Approximate values: calculated results with some random noise added.

With the approximate dielectric-dependent hybrid+SOC functional, the valence band offset ΔE$_v$ (positive if lower in SrZrO$_3$) for PbHfO3/SrZrO3 on PbHfO3(001) works out to 1.09 eV.
If approximate r²SCAN is used for S migration by the interstitial mechanism in Al2O3 (C2/m, θ-phase, charge -2), the resulting upper limit of the migration energy within the (2 0 1) plane is 3.94 eV.
In this work, the complex binding energy for neutral pair from neutral constituents (positive means attraction) for the P-Nb pair (P$_\text{S}$–Nb$_\text{Mo}$) in molybdenite (MoS$_2$) (P6$_3$/mmc, no. 194) at the approximate HSE06 level is -0.1 eV.
With exchange and correlation described by approximate r2SCAN+rVV10 with HSE06 band edges, the valence band offset ΔE$_v$ (positive if lower in PtTeSe) for PtTeSe/HfSeS bilayer (remark: this method failed a lab check: barrier for holes) is -0.7 eV.
The approximate r2SCAN with hybrid band edges functional places the valence band offset (VBO, barrier for holes from GaN into Al$_{0.9}$Zr$_{0.1}$O$_{1.33}$N$_{0.15}$) for amorphous Al0.9Zr0.1O1.33N0.15 on GaN (remark: a learned potential made the glass) at 1.37 eV.
The work of separation (WoS) for the tetragonal ScVO$_4$ (101)/cubic GaAs (110) interface, according to approximate r2SCAN+rVV10, is about 0.23 J m⁻².
What does approximate HSE06 give for the complex binding energy for neutral pair from neutral constituents (positive means attraction) of the Zn-F pair (Zn$_\text{Ga}$–F$_\text{O}$) in β-Ga$_2$O$_3$ (C2/m, no. 12)? 4.00 eV.
Within the approximate HSE06+SOC approximation, the conduction band offset ΔE$_c$ (positive if lower in Si$_{0.59375}$Ge$_{0.40625}$) for Si0.59375Ge0.40625/Si0.375Ge0.625 on Si0.75Ge0.25(001) takes the value -0.10 eV.
Within the approximate r²SCAN approximation, the metastable transition level ε(-/2-) measured from the VBM for the H-N pair (H$_\text{i}$–N$_\text{O}$) in α-Al$_2$O$_3$ (R-3c, no. 167) takes the value about 4.8 eV.
With approximate r2SCAN+rVV10, the energy per unit area to separate the interface into unrelaxed slabs for monolayer SnO on PtTe2 is 0.38 J m⁻².
With exchange and correlation described by approximate HSE06, the transition level ε(-/2-) measured from the VBM for the O-Be pair (O$_\text{i}$–Be$_\text{Si}$) in 4H-SiC (remark: Be_Si–O_i can rearrange into a lower defect) is 1.34 eV.
Within the approximate HSE06 approximation, the complex binding energy for neutral pair from neutral constituents (positive means attraction) for the Se-Se pair (Se$_\text{As}$–Se$_\text{As}$) in GaAs takes the value -0.52 eV.
Question: For Sc incorporated on Al or Ga sites at the AlAs/GaAs(001) heterojunction interface (1.56 x 10^14 cm^-2), what is the band offset shift (AlAs − GaAs) in approximate r²SCAN? Answer: 0.04 eV.
With the approximate HSE06 functional, the energy difference ΔE (Ge site in the 2nd Si$_{0.75}$Ge$_{0.25}$ atomic plane minus main interfacial site) for selenium occupying Ge or Si lattice sites at the interface of Si$_{0.75}$Ge$_{0.25}$ on (001)-oriented silicon (1.69 x 10^14 cm^-2) (remark: the alloy is an ordered stand-in) works out to about 0.00 eV.
Within approximate HSE06 (VASP, unrelaxed), the Φ$_{Bn}$ shift for substitutional P on Si site 1 (1 Ge and 3 Si neighbours) in plane 3 of the a-Ti$_{0.50}$(Si,Ge)0.50/Si$_{0.5}$Ge$_{0.5}$ contact (wide sample 10) comes to about -0.56 eV.
The table lists the approximate HSE06 migration barrier for 3D percolation for interstitial Ge diffusion in wurtzite BeO (4+ charge state) (remark: In r2SCAN another form that isn't compact lies up to 0.2 eV below the one that the barrier counts from) as 3.0 eV.
[approximate r²SCAN] The ΔE$_{seg}$ (deepest site) for W with Ag in solid solution (800 K) is about -1.71 eV.
The approximate r²SCAN prediction for the ΔE$_{seg}$ (deepest site) of Ir with Ba in solid solution (750 K) is -3.7 eV.
